Learned estimates of DFT results (not simulated directly).

According to ML-r²SCAN+rVV10, Sr3TeS2 (space group #71) has an electron effective mass of 0.40 m_e. At the ML-r²SCAN+rVV10 level, ordered Cs0.8Li0.2Br (space group #166) shows an electron effective mass of 0.40 m_e. At the ML-r²SCAN+U level, SrIn2CrF8 (space group P-1) shows an electron effective mass of 0.77 m_e. According to ML-DFT (r2SCAN), Ba4HgS5 (space group #160) has an electron effective mass of 0.39 m_e. At the ML-r²SCAN+rVV10 level, Na2NpTe3 (space group #12) shows an electron effective mass of 10.8 m_e. At the ML-DFT (r2SCAN) level, ordered RbSe0.25S0.75 (space group #65) shows an electron effective mass of 0.67 m_e. According to ML-r²SCAN+U, Cs2BaPu3O12 (space group #2) has an electron effective mass of 7.7 m_e. At the ML-DFT (r2SCAN) level, ordered In0.5Al0.5S (space group #8) shows an electron effective mass of 0.41 m_e. According to ML-DFT (r2SCAN), GaPaO4 (space group #13) has an electron effective mass of 9.5 m_e. At the ML-DFT (r2SCAN) level, Ra6Lu3SiRu3O20 (space group #225) shows an electron effective mass of 2.54 m_e. According to ML-r²SCAN+rVV10, WTeSe (space group #58) has an electron effective mass of 0.55 m_e. According to ML-r²SCAN+U, Ti4CrNi4Mo3O24 (space group #102) has an electron effective mass of 5.2 m_e. According to ML-r²SCAN+rVV10, TcCCl7 (space group P21/c) has an electron effective mass of 22.2 m_e. According to ML-r²SCAN+rVV10, KPdPaSe3 (space group #63) has an electron effective mass of 16.4 m_e. According to ML-DFT (r2SCAN), LiGdBe2CO6 (space group P21) has an electron effective mass of 30 m_e. According to ML-r²SCAN+rVV10, LaH9Pt9N4O11 (space group P1) has an electron effective mass of 1.35 m_e. At the ML-r²SCAN+rVV10 level, Cs2LiLaMg3Bi3Sb (space group Ibam) shows an electron effective mass of 0.49 m_e. At the ML-r²SCAN+U level, CaGd7Cu16Mo2WO36 (space group #5) shows an electron effective mass of 2.9 m_e. According to ML-DFT (r2SCAN), BaCuTeO6 (space group #149) has an electron effective mass of 6.0 m_e. According to ML-r²SCAN+rVV10, RbKF2 (space group P63/mmc) has an electron effective mass of 0.53 m_e. According to ML-DFT (r2SCAN), EuCdBi2B2S8 (space group P-1) has an electron effective mass of 0.68 m_e. At the ML-r²SCAN+rVV10 level, YGeSbO6 (space group #102) shows an electron effective mass of 0.36 m_e. At the ML-DFT (r2SCAN) level, RbCoZrS3 (space group P21/m) shows an electron effective mass of 0.88 m_e. At the ML-DFT (r2SCAN) level, Ba2CaGe12O27 (space group #160) shows an electron effective mass of 0.37 m_e.